Estimated by a model fitted to DFT

orthorhombic TiSi (110) grown on cubic LuRh2 (100) by ML-predicted r²SCAN+rVV10 -> separation work 3.6 J/m2
Fm-3m VN(100) on Pm-3n Nb3Te(100) by ML-predicted r²SCAN+rVV10 -> separation work 2.5 J/m2
cubic RbF (100) grown on P-AuBr (001) by ML-predicted r²SCAN+rVV10 -> separation work 0.2 J/m2
cubic TbHg (110) grown on rhombohedral LaAlO3 (11-20) by ML-predicted r²SCAN+rVV10 (remark: this method failed a lab check: work of separation) -> separation work 1.9 J/m2
cubic PtAl (110) grown on fluorite-type NiSi2 (110) by ML-predicted r²SCAN+rVV10 -> separation work 2.8 J/m2
rhombohedral Y2C (10-14) grown on tetragonal Y2BiO2 (101) by ML-predicted r²SCAN+rVV10 -> separation work 1.9 J/m2
cubic LaZn (100) grown on orthorhombic LiC (011) by ML-predicted r²SCAN+rVV10 (remark: this method failed a lab check: work of separation) -> separation work 1.1 J/m2
Pnma HfSi(210) on Fm-3m YB12(100) by ML-predicted r²SCAN+rVV10 -> separation work 3.4 J/m2
Mg (0001)/Ga2O3 (010) (β-gallia type) interface by ML-predicted r²SCAN+rVV10 (remark: this method failed a lab check: a work of adhesion's change between two substrates) -> ideal work of separation (W_sep) 2.5 J/m2
tetragonal TeO2 (110) grown on rhombohedral RbNdSe2 (0001) by ML-predicted r²SCAN+rVV10 -> separation work 0.8 J/m2
hexagonal Dy (10-10) grown on rhombohedral RbLaO2 (10-14) by ML-predicted r²SCAN+rVV10 (remark: this method failed a lab check: work of separation) -> separation work 1 J/m2
hexagonal PdTe (0001) grown on C15 YNi2 (110) by ML-predicted r²SCAN+rVV10 -> separation work 3.5 J/m2
α-MoB (001) grown on tetragonal Ba2Nb5O9 (001) by ML-predicted r²SCAN+rVV10 -> separation work 1.5 J/m2
cubic FeNi3 (110) grown on cubic GaAs (110) by ML-predicted r²SCAN+rVV10 (remark: this method failed a lab check: work of separation) -> separation work 2.4 J/m2
Fm-3m Th(100) on Fm-3m NaF(100) by ML-predicted r²SCAN+rVV10 (remark: this method failed a lab check: work of separation) -> separation work 0.4 J/m2
AlB2-type YSi2 (10-11) grown on TiSi2 (111) (Fddd) by ML-predicted r²SCAN+rVV10 -> separation work 1.7 J/m2
orthorhombic CsCuO (100) grown on cubic Ca3BiN (100) by ML-predicted r²SCAN+rVV10 -> separation work 0.9 J/m2
Cmcm InI(010) on Fd-3m Ge(111) by ML-predicted r²SCAN+rVV10 -> separation work 0.8 J/m2
Heusler Co2MnSn (111) grown on rhombohedral B (10-11) by ML-predicted r²SCAN+rVV10 (remark: this method failed a lab check: work of separation) -> separation work 4.2 J/m2
C49 ZrSi2 (010) grown on tetragonal CoPt (001) by ML-predicted r²SCAN+rVV10 -> separation work 6.4 J/m2
hexagonal VB2 (10-11) grown on hexagonal SrP (10-10) by ML-predicted r²SCAN+rVV10 (remark: this method failed a lab check: work of separation) -> separation work 2.1 J/m2
MAX-phase Zr2InN (0001) grown on L12 HfIr3 (111) by ML-predicted r²SCAN+rVV10 -> separation work 5.4 J/m2
L12 ThRh3 (100) grown on matlockite-type PbBrF (001) by ML-predicted r²SCAN+rVV10 (remark: this method failed a lab check: work of separation) -> separation work 1.2 J/m2
tetragonal CoPt (101) grown on rhombohedral RbIO3 (11-20) by ML-predicted r²SCAN+rVV10 (remark: this method failed a lab check: work of separation) -> separation work 0.9 J/m2
rhombohedral MoS2 (0001) grown on rhombohedral KSmS2 (0001) by ML-predicted r²SCAN+rVV10 -> separation work 0.2 J/m2
Imm2 Cu2GeTe3(010) on Fm-3m TaN(100) by ML-predicted r²SCAN+rVV10 -> separation work 0.9 J/m2
cubic MgTe2 (100) grown on β-CdUO4 (010) by ML-predicted r²SCAN+rVV10 -> separation work 0.5 J/m2
rutile RuO2 (101) grown on orthorhombic Ru4Si3 (010) by ML-predicted r²SCAN+rVV10 -> separation work 2.6 J/m2
Pa-3 CuS2(110) on P4/mmm Ba2Nb5O9(001) by ML-predicted r²SCAN+rVV10 -> separation work 1.6 J/m2
hexagonal LaZn5 (10-10) grown on orthorhombic CoGe2 (111) by ML-predicted r²SCAN+rVV10 -> separation work 2.4 J/m2
L21 Co2FeAl (100) grown on orthorhombic Sb2S3 (101) by ML-predicted r²SCAN+rVV10 (remark: this method failed a lab check: work of separation) -> separation work 2.7 J/m2
orthorhombic AuSn4 (001) grown on orthorhombic BaH2 (001) by ML-predicted r²SCAN+rVV10 (remark: this method failed a lab check: work of separation) -> separation work 0.8 J/m2